These calculated values have been blurred a little, so none is exact.

[approximate r2SCAN] The (2+/+) level relative to the valence band maximum for iron at the gallium position adjacent to a native nitrogen interstitial (Fe_Ga–N_i) in GaN is about 0.08 eV.
Next is strontium at the zirconium position (SrZr) in monoclinic ZrO2 (P21/c, no. 14) (remark: the host may rearrange around Sr_Zr(+2)), where approximate PBE0 puts the metastable (2+/+) level relative to the valence band maximum at about 0.76 eV.
Note on interstitial hydrogen (H_i) diffusion in TiO2 (I41/amd, no. 141, anatase, singly positive): upper bound on the 3D migration barrier with approximate r2SCAN is 1.25 eV.
The approximate r2SCAN prediction for the unrelaxed W_sep of crystalline IrW on amorphous Al2O3 with 2 O/nm² between them (remark: a learned potential made the glass) is 2.4 J/m^2.
The approximate HSE06 functional places the segregation energy from bulk GaAs for Ga- or In-site Mg at the In0.5Ga0.5P-on-GaAs(001) interface (incorporated dose: 1.56x10^14 at/cm2) at about -0.22 eV.
For In2Se3-tet on GeI2, the approximate r²SCAN+rVV10 with HSE06 band edges conduction band offset (top layer relative to the bottom layer) is about -0.1 eV.
The metastable (2+/+) level relative to the valence band maximum for phosphorus at the silicon position adjacent to phosphorus at the silicon position (PSi–PSi) in α-quartz SiO2, according to approximate HSE06, is about 5.05 eV.
The conduction band offset (second layer relative to the first layer) for the In0.1875Al0.8125P/In0.9375Al0.0625P interface, strained to GaAs (110), according to approximate HSE06+SOC, is 0.37 eV.
Estimated (0/-) level relative to the valence band maximum for antisite gallium on the arsenic sublattice adjacent to a hydrogen interstitial defect (Ga_As–H_i) in GaAs (approximate HSE06): about 0.38 eV.
This section concerns Au(111)/Si-terminated Mo5Si3(110), whose reversible work per unit area to separate the interface into two free surfaces in approximate r²SCAN+rVV10 is about 2.90 J/m^2.
Question: For carbon at the oxygen position adjacent to yttrium at the hafnium position (CO–YHf) in polar orthorhombic HfO2 (Pca21, no. 29), what is the E_rel (lowest found at r = 4.07 Å, q = -3, zero at the nearest pair) in approximate r2SCAN? Answer: -0.5 eV.
Question: For interstitial germanium (Ge_i) diffusion in C (Fd-3m, no. 227, diamond-cubic, doubly positive), what is the migration barrier in all three dimensions in approximate HSE06? Answer: about 5.16 eV.
Using approximate r2SCAN, we find that the unrelaxed W_sep for a Pb3Ba gate electrode on a-ZrO2 (remark: a learned potential made the glass) is about 2.08 J/m^2.
What does approximate r²SCAN with HSE06 band edges give for the n-type Schottky barrier of Pt3Te4 on a 4H-SiC(000-1) substrate (remark: this method failed its lab check)? 1.18 eV.
The approximate dielectric-dependent hybrid+SOC value of the valence band offset (first layer relative to the second layer) for the Ca0.5Pb0.5TiO3/KTa0.75Nb0.25O3 interface, strained to Ca0.5Pb0.5TiO3 (001) is 1.55 eV.
Note on sulfur at the oxygen position adjacent to a hydrogen interstitial defect (S_O–H_i) in m-HfO2 (remark: a level of S_O–H_i may be missing): binding energy E_b (positive means attraction) for (S_O–H_i)[+] formed from S_O[0] + H_i[+] with approximate HSE06 is 0.6 eV.
System: diffusion of the Zr_Y-V_Y complex in YOF (R-3m, no. 166, rhombohedral, doubly negative) (remark: In r2SCAN the search met a form with two or more host atoms on other elements' sites, 3.0 eV under the path's top); functional: approximate r2SCAN; energy of the highest-lying transition state in which the impurity atom moves: 3.2 eV.
